Learned estimates of DFT results for possibly hypothetical materials (not calculations):

When Ni₂Cu₇Te₆S₆ (C2/m, #12) is calculated with ML-r2SCAN+rVV10, the ρλ along the worst axis is 42.4 ×10⁻¹⁶ Ω m².